Machine-learning estimates for known or invented materials (not first-principles results):

ML-r²SCAN run on SiO2/HfO2 (amorphous, oxide dipole layer with Tb/Eu = 75/25) (remark: a learned potential made the glass; this method failed a lab check; the HfO2 is largely crystalline) finished: ΔVth = -0.42 V
ML-r²SCAN run on SiO2/HfO2 (amorphous, oxide dipole layer with B/Te = 75/25) (remark: a learned potential made the glass; this method failed a lab check; the HfO2 is largely crystalline) finished: ΔVth = -0.57 V
ML-r²SCAN run on SiO2/HfO2 (amorphous, oxide dipole layer with Li/Pr = 50/50) (remark: a learned potential made the glass; this method failed a lab check; the HfO2 is largely crystalline) finished: ΔVth = -0.75 V
ML-r²SCAN run on amorphous SiO2/HfO2 with an oxide layer of Sm (remark: a learned potential made the glass; this method failed a lab check; the HfO2 is largely crystalline) finished: ΔVth = -0.49 V
ML-r²SCAN run on SiO2/HfO2 (amorphous, oxide dipole layer with In/V = 75/25) (remark: a learned potential made the glass; this method failed a lab check; the HfO2 is largely crystalline) finished: ΔVth = -0.13 V
ML-r²SCAN run on amorphous SiO2/HfO2 with an oxide layer of 50% Ce and 50% Y (remark: a learned potential made the glass; this method failed a lab check; the HfO2 is largely crystalline) finished: ΔVth = -0.45 V
ML-r²SCAN run on amorphous SiO2/HfO2 with an oxide layer of 50% V and 50% La, at 3.6×10¹⁴ cations/cm² (remark: a learned potential made the glass; this method failed a lab check; the HfO2 is largely crystalline) finished: ΔVth = -0.39 V
ML-r²SCAN run on SiO2/HfO2 (amorphous, oxide dipole layer with Zr/Pm = 75/25) (remark: a learned potential made the glass; this method failed a lab check; the HfO2 is largely crystalline) finished: ΔVth = -0.21 V
ML-r²SCAN run on SiO2/HfO2 (amorphous, oxide dipole layer with Ge/Na = 75/25) (remark: a learned potential made the glass; this method failed a lab check; the HfO2 is largely crystalline) finished: ΔVth = -0.55 V
ML-r²SCAN run on SiO2/HfO2 (amorphous, oxide dipole layer with B/Tb = 75/25) (remark: a learned potential made the glass; this method failed a lab check; the HfO2 is largely crystalline) finished: ΔVth = -0.23 V
ML-r²SCAN run on amorphous SiO2/HfO2 with an oxide layer of 50% Ca and 50% Ce (remark: a learned potential made the glass; this method failed a lab check; the HfO2 is largely crystalline) finished: ΔVth = -0.63 V
ML-r²SCAN run on SiO2/HfO2 (amorphous, oxide dipole layer with Al/V = 50/50) (remark: a learned potential made the glass; this method failed a lab check; the HfO2 is largely crystalline) finished: ΔVth = 0.03 V